ML estimates for possibly hypothetical materials:

We ran ML-DFT (r2SCAN) on the amorphous HfSiO4/Ta3Ca interface (remark: a learned potential made the glass; this method failed a lab check) and found that its effective work function is 3.68 eV.
We ran ML-DFT (r2SCAN) on MnTa on amorphous HfSiO4 (remark: a learned potential made the glass; this method failed a lab check) and found that its effective work function is 4.19 eV.
When Cr3Ti on amorphous SiO2 is calculated with ML-DFT (r2SCAN) (remark: a learned potential made the glass; this method failed a lab check), the effective work function is 3.86 eV.
When the amorphous ZrO2/crystalline HfMoC2 interface, with 2 O/nm² at the interface is calculated with ML-DFT (r2SCAN) (remark: a learned potential made the glass; this method failed a lab check), the effective work function is 3.66 eV.
When the amorphous Al2O3/Nb3Rh interface is calculated with ML-DFT (r2SCAN) (remark: a learned potential made the glass; this method failed a lab check), the effective work function is 3.95 eV.
We ran ML-DFT (r2SCAN) on the amorphous HfO2/BiRe interface (remark: a learned potential made the glass; this method failed a lab check) and found that its effective work function is 4.26 eV.
We ran ML-DFT (r2SCAN) on the amorphous SiO2/Cr3Tl interface (remark: a learned potential made the glass; this method failed a lab check) and found that its effective work function is 4.06 eV.
We ran ML-DFT (r2SCAN) on the amorphous HfSiO4/crystalline HfMoC2 interface (remark: a learned potential made the glass; this method failed a lab check) and found that its effective work function is 4.36 eV.
When the amorphous SiO2/Mn3In interface is calculated with ML-DFT (r2SCAN) (remark: a learned potential made the glass; this method failed a lab check), the effective work function is 4.28 eV.
We ran ML-DFT (r2SCAN) on the amorphous SiO2/Pt3Rh interface (remark: a learned potential made the glass; this method failed a lab check) and found that its effective work function is 5.07 eV.
When the amorphous ZrO2/HfSi interface is calculated with ML-DFT (r2SCAN) (remark: a learned potential made the glass; this method failed a lab check), the effective work function is 3.77 eV.
When the amorphous ZrO2/crystalline Pd3Zr interface, with 7 O/nm² at the interface is calculated with ML-DFT (r2SCAN) (remark: a learned potential made the glass; this method failed a lab check), the effective work function is 4.60 eV.
When crystalline Tc on amorphous ZrO2 is calculated with ML-DFT (r2SCAN) (remark: a learned potential made the glass; this method failed a lab check), the effective work function is 4.24 eV.
When the amorphous SiO2/NbSn interface is calculated with ML-DFT (r2SCAN) (remark: a learned potential made the glass; this method failed a lab check), the effective work function is 4.45 eV.
When the amorphous HfO2/Ni3Ir interface is calculated with ML-DFT (r2SCAN) (remark: a learned potential made the glass; this method failed a lab check), the effective work function is 4.38 eV.
When the amorphous HfO2/Co3Cr interface, with 7 O/nm² at the interface is calculated with ML-DFT (r2SCAN) (remark: a learned potential made the glass; this method failed a lab check), the effective work function is 5.08 eV.
We ran ML-DFT (r2SCAN) on crystalline RuV on amorphous HfSiO4 (remark: a learned potential made the glass; this method failed a lab check) and found that its effective work function is 4.45 eV.
When the amorphous ZrO2/crystalline PtAg interface, with 7 O/nm² at the interface is calculated with ML-DFT (r2SCAN) (remark: a learned potential made the glass; this method failed a lab check), the effective work function is 6.20 eV.
We ran ML-DFT (r2SCAN) on the amorphous HfSiO4/Pt3Be interface, with 4.5 O/nm² at the interface (remark: a learned potential made the glass; this method failed a lab check) and found that its effective work function is 5.86 eV.
When the amorphous ZrO2/crystalline Nb3Ru interface is calculated with ML-DFT (r2SCAN) (remark: a learned potential made the glass; this method failed a lab check), the effective work function is 3.80 eV.
When crystalline Mo3Ta on amorphous ZrO2 with 7 O/nm² between them is calculated with ML-DFT (r2SCAN) (remark: a learned potential made the glass; this method failed a lab check), the effective work function is 4.21 eV.
When the amorphous SiO2/Ga3Bi interface is calculated with ML-DFT (r2SCAN) (remark: a learned potential made the glass; this method failed a lab check), the effective work function is 4.10 eV.
We ran ML-DFT (r2SCAN) on the amorphous SiO2/Al3Os interface (remark: a learned potential made the glass; this method failed a lab check) and found that its effective work function is 3.90 eV.
When the amorphous ZrO2/MnRu interface, with 7 O/nm² at the interface is calculated with ML-DFT (r2SCAN) (remark: a learned potential made the glass; this method failed a lab check), the effective work function is 5.00 eV.